Machine-learning estimates.

| formula | theory | remark | work of separation (WoS) [J m⁻²] |
|---|---|---|---|
| Ta(110) on ScN(001) (rock salt structure) | ML-r2SCAN+rVV10 | this method failed a lab check | 2.2 |
| palladium(001)/tungsten trioxide (010) (monoclinic tungsten trioxide structure) interface | ML-r2SCAN+rVV10 | this method failed a lab check | 0.7 |
| Fe(110) on B-ended MgB2(0001) (aluminium diboride structure) | ML-r2SCAN+rVV10 | this method failed a lab check | 5.7 |
| thallium(0001)/Ta-terminated ditantalum nitride (10−11) (ε-Fe2N structure) interface | ML-r2SCAN+rVV10 | this method failed a lab check | 2.4 |
| copper(111)/Ca-terminated calcium zirconate (010) (orthorhombic perovskite structure) interface | ML-r2SCAN+rVV10 | this method failed a lab check | 1.0 |
| lead(001)/B-terminated hafnium diboride (0001) (aluminium diboride structure) interface | ML-r2SCAN+rVV10 | this method failed a lab check | 2.0 |
| lead(111)/osmium dioxide (110) (rutile structure) interface | ML-r2SCAN+rVV10 | this method failed a lab check | 1.5 |
| CuZn(110) on TiAl-ended Ti3AlN(001) (antiperovskite structure) | ML-r2SCAN+rVV10 | this method failed a lab check | 2.9 |
| platinum(001)/Si-terminated pentatungsten trisilicide (110) (W5Si3 structure) interface | ML-r2SCAN+rVV10 | this method failed a lab check | 4.6 |
| titanium aluminide (101)/diplatinum silicide (100) (ThH2 structure) interface | ML-r2SCAN+rVV10 | this method failed a lab check | 3.8 |
| titanium nitride (001)/disilicon dinitride oxide (010) (sinoite structure) interface | ML-r2SCAN+rVV10 | this method failed a lab check | 1.8 |
| iridium(001)/Sr-terminated SrVO3(001) (cubic perovskite structure) interface | ML-r2SCAN+rVV10 | this method failed a lab check | 1.6 |
| Be(0001) on NbB(010) (CrB structure) | ML-r2SCAN+rVV10 | this method failed a lab check | 4.0 |
| indium(101)/N-terminated Ti3AlN(111) (antiperovskite structure) interface | ML-r2SCAN+rVV10 | this method failed a lab check | 1.7 |
| thallium(0001)/calcium oxide (110) (rock salt structure) interface | ML-r2SCAN+rVV10 | this method failed a lab check | 0.9 |
| magnesium(0001)/strontium molybdate (001) (scheelite structure) interface | ML-r2SCAN+rVV10 | this method failed a lab check | 0.7 |
| antimony(0001)/Sr-terminated strontium hafnate (101) (orthorhombic perovskite structure) interface | ML-r2SCAN+rVV10 | this method failed a lab check | 0.4 |
| CoAl(110) on Sn-ended SrSnO3(010) (orthorhombic perovskite structure) | ML-r2SCAN+rVV10 | this method failed a lab check | 2.2 |
| rhenium(0001)/osmium dioxide (110) (rutile structure) interface | ML-r2SCAN+rVV10 | this method failed a lab check | 3.1 |
| copper(001)/dimolybdenum carbide (110) (ζ-Fe2N structure) interface | ML-r2SCAN+rVV10 | this method failed a lab check | 3.5 |
| aluminum(111)/palladium silicide (11−21) (Fe2P structure) interface | ML-r2SCAN+rVV10 | this method failed a lab check | 2.6 |
| scandium trialuminide (111)/dinickel silicide (210) (Co2Si structure) interface | ML-r2SCAN+rVV10 | this method failed a lab check | 3.1 |
| vanadium(110)/Sc-terminated scandium diboride (0001) (aluminium diboride structure) interface | ML-r2SCAN+rVV10 | this method failed a lab check | 3.7 |
| CuZn(110) on Nb2C(01−12) (anti-CdI2 structure) | ML-r2SCAN+rVV10 | this method failed a lab check | 3.1 |